1. tetragonal WSi₂(001) on tetragonal LuPO₄(100): ML-r2SCAN+rVV10 (remark: this method failed a lab check) ideal work of separation 0.9 J/m2
2. hexagonal PdTe(0001) on cubic HfC(100): ML-r2SCAN+rVV10 (remark: this method failed a lab check) ideal work of separation 1.6 J/m2
3. cubic C(100) on cubic ScSe(100): ML-r2SCAN+rVV10 (remark: this method failed a lab check) ideal work of separation 3.1 J/m2
4. cubic LuRh₂(100) on rhombohedral NaHoS₂(101̄4): ML-r2SCAN+rVV10 (remark: this method failed a lab check) ideal work of separation 1.6 J/m2
5. pyrite-type CuS₂(110) on cubic SrTiO₃(100): ML-r2SCAN+rVV10 (remark: this method failed a lab check) ideal work of separation 0.6 J/m2
6. orthorhombic La₃TaO₇(110) on orthorhombic InPO₄(010): ML-r2SCAN+rVV10 (remark: this method failed a lab check) ideal work of separation 1.3 J/m2
7. cubic LiCl(100) on cubic CaSe(100): ML-r2SCAN+rVV10 (remark: this method failed a lab check) ideal work of separation 0.4 J/m2
8. fcc Pt(100) on orthorhombic ZrGe₂(010): ML-r2SCAN+rVV10 (remark: this method failed a lab check) ideal work of separation 4.9 J/m2